Estimated by a model fitted to DFT

Q: What does ML-predicted r2SCAN+rVV10 give for a film of hexagonal Ti2GaN(0001) on cubic K2Pt(110) (remark: this method failed a lab check: work of separation)?
A: The work of separation is 1.98 J/m².

Q: What does ML-predicted r2SCAN+rVV10 give for Cmcm ZrGe2(021) on Pnma Pd3B(001)?
A: The work of separation is 2.47 J/m².

Q: What does ML-predicted r2SCAN+rVV10 give for a film of cubic indium monotelluride (100) on hexagonal vanadium phosphide (10-10)?
A: The work of separation is 0.97 J/m².

Task: estimate the ML-predicted r2SCAN+rVV10 result for a film of trigonal Cs2PtC2(10-10) on orthorhombic tantalum(V) nitride (110).
Answer: work of separation 0.82 J/m²